Machine-learning estimates for materials that may not exist.

At the ML-r2SCAN level, MgZnSi2P4 (space group I-4) (remark: without LO-TO splitting) shows a highest zone-center phonon of 485 cm⁻¹.
According to ML-HSE06 with spin–orbit coupling, the Si0.8125Ge0.1875–Al0.9375Ga0.0625As heterointerface grown on Si(001) (remark: this method failed a lab check) has an electron barrier from the first layer into the second of 0.13 eV.
According to ML-r2SCAN, the Rh3Se (101) surface (space group Cmcm) has an adsorption energy of H by r2SCAN of -0.56 eV.
According to ML-r2SCAN, Cu3ZrS (space group P21/m) has a plasma frequency of 3.24 eV.
According to ML-r²SCAN+rVV10, the RbKSnBi (120) surface (space group Pbcm) has a work function of 2.10 eV.
According to ML-r²SCAN+rVV10 with HSE06 band edges, the Fe(100)–1L MoSSe (S side down) interface (remark: this method failed a lab check) has an electron barrier of 0.54 eV.
According to ML-r2SCAN, KGa4Re3Ge4 (space group P2_1) has an electronic permittivity by r2SCAN of 18.8.
At the ML-HSE06 level, In3CrO7 (space group C222_1) shows an estimated band gap of 1.02 eV.
At the ML-r²SCAN+rVV10 with HSE06 band edges level, Ti6O(0001) on ferroelectric orthorhombic ZrO2(110), fit 2 (remark: this method failed a lab check) shows an electron barrier of 0.99 eV.
According to ML-r²SCAN+rVV10, the Cs3I2Br (110) surface (space group Immm) has an ionization energy of 5.60 eV.
At the ML-r²SCAN+rVV10 level, amorphous Ga21Ge14S45Se20 (remark: a learned potential made the glass) shows a Young's modulus of 26.4 GPa.
According to ML-r²SCAN+rVV10, glassy Ge0.08Te0.67S0.25 (remark: a learned potential made the glass) has a Young's modulus of 18.4 GPa.
According to ML-r²SCAN+rVV10 with HSE06 band edges, the Cd(10-10)–1L MoSe2 interface (remark: this method failed a lab check) has an electron barrier of 0.55 eV.
According to ML-r²SCAN+rVV10, the ZrSiS–1L MoSSe (S side down) interface has a unrelaxed work of separation of 0.31 J/m².
At the ML-r2SCAN level, Ba2SiO4 (space group Imma) shows a mean lattice thermal conductivity with one isotope of each element at 300 K by the Boltzmann equation in r2SCAN of 1.12 W/(m K).
At the ML-r2SCAN level, Zr4AuC2P (space group P-6m2) shows a formation energy of -1.00 eV per atom.
According to ML-r2SCAN, Mo3Ge/Si(111) has an interface energy of 0.93 J/m².
At the ML-r²SCAN+rVV10 level, InBiTe3 (space group P6_222) shows a shear modulus of 12.7 GPa.
At the ML-r2SCAN level, LaEuN2 (space group R-3m) shows a mean linear thermal expansion at 300 K of 10.5 ppm/K.
According to ML-RPBE, the W2Fe7N3 (010) surface (space group P-1) has an adsorption energy of O by RPBE of -0.58 eV.
According to ML-r2SCAN, neutral V_Se in Chevrel-phase TlMo6Se8 (Se-rich) has a formation energy of 2.43 eV.
According to ML-r²SCAN+rVV10, PdCr2O8 (space group P-3) has an estimated band gap of 1.44 eV.
At the ML-r2SCAN level, Ba3Mg2ZnIn4F24 (space group F-43m) shows a static dielectric constant of 8.0.
According to ML-r²SCAN+rVV10 with HSE06 band edges, Cl on Se's site in GeAsSe (space group Pnna) (remark: further charges may be stable) has a transition level above valence band (+1/0) of 1.52 eV.
At the ML-r²SCAN+rVV10 level, Ga2BiSe (space group P-3m1) shows a bulk modulus of 31.5 GPa.
According to ML-r2SCAN, Pb/ZnO(10-10) has an interface energy of 0.81 J/m².
According to ML-HSE06, glassy Mg0.64Si0.23Al0.1Y0.03O1.295 (remark: a learned potential made the glass) has an estimated gap with tail states of 4.99 eV.
According to ML-r²SCAN+rVV10, monolayer MoTe2 on VSe2 has a unrelaxed work of separation of 0.34 J/m².
According to ML-r2SCAN, C7H16N2O (space group P2_12_12) has a bulk modulus of 11.5 GPa.
According to ML-r2SCAN, the SrY4Si5O17 (010) surface (space group P2_1/m) (from the bulk band edges) has an ionization energy of 6.84 eV.
According to ML-r2SCAN, SrTiN2 (space group P4/nmm) has a mean lattice thermal conductivity with one isotope of each element at 300 K by the Boltzmann equation in r2SCAN of 10.7 W/(m K).
According to ML-r2SCAN, a dilute P solute in Nb (space group Im-3m) has a heat of solution from its element of -1.41 eV.